Machine-learning estimates, not calculations

Task: estimate the ML-estimated r2SCAN+rVV10 result for P6₃/mmc WS₂ (0001) on top of R3̄ ScCl₃ (0001).
Answer: work of separation per unit area 0.21 J m-2

Task: estimate the ML-estimated r2SCAN+rVV10 result for P4₂/mnm TiO₂ (100) on top of R3̄m RbTmO₂ (0001).
Answer: work of separation per unit area 0.43 J m-2

Q: What does ML-estimated r2SCAN+rVV10 give for P4/nmm SrHCl (001) on top of C2/m BiSe₂ (100)?
A: The work of separation per unit area is 0.38 J m-2.

Q: What does ML-estimated r2SCAN+rVV10 give for Im3̄m Mo (100) on top of P2₁ HfZrO₄ (001) [ferroelectric hafnia (100)] (remark: this method failed a lab check: work of separation)?
A: The work of separation per unit area is 2.34 J m-2.

Q: What does ML-estimated r2SCAN+rVV10 give for Fm3̄m Ir (100) on top of I4₁/amd Sn (100)?
A: The work of separation per unit area is 3.86 J m-2.

Q: What does ML-estimated r2SCAN+rVV10 give for Pm3̄m PrCd (100) on top of F4̄3m CdSe (100) (remark: this method failed a lab check: work of separation)?
A: The work of separation per unit area is 2.07 J m-2.

Task: estimate the ML-estimated r2SCAN+rVV10 result for Fm3̄m Co₂MnGa (111) on top of P3̄m1 La₂O₃ (0001) (remark: this method failed a lab check: work of separation).
Answer: work of separation per unit area 2.1 J m-2

Q: What does ML-estimated r2SCAN+rVV10 give for P6/mmm NbAu2(11-20) on Cmcm YGe(001)?
A: The work of separation per unit area is 2.6 J m-2.